Surrogate-model predictions

ML-r2SCAN+rVV10 predicts that rock-salt HgPo(110) on hexagonal Ta<sub>2</sub>AlC(0001) has a work of separation of 2.86 J/m².
ML-r2SCAN+rVV10 gives TiSi2-type RuAl<sub>2</sub>(001) on cubic ZnSe(111)B a work of separation of 1.08 J/m².
ML-r2SCAN+rVV10 predicts that cubic V<sub>3</sub>Si(100) on α-V<sub>3</sub>S(100) has a work of separation of 4.87 J/m².
ML-r2SCAN+rVV10 predicts that tetragonal TiAl(001) on cubic Mg<sub>2</sub>Sn(110) (remark: this method failed a lab check: work of separation) has a work of separation of 2.49 J/m².
ML-r2SCAN+rVV10 gives Fm-3m PbSe(100) on Imma Zn2SnO4(001) [spinel (100)] a work of separation of 1.15 J/m².
ML-r2SCAN+rVV10 predicts that hexagonal NbSe<sub>2</sub>(0001) on fcc Au(110) has a work of separation of 1.24 J/m².
ML-r2SCAN+rVV10 predicts that rhombohedral RbSmSe<sub>2</sub>(0001) on rhombohedral RbLuO<sub>2</sub>(0001) has a work of separation of 0.48 J/m².
ML-r2SCAN+rVV10 predicts that cubic SrTiO<sub>3</sub>(110) on cubic LiBr(110) has a work of separation of 1.11 J/m².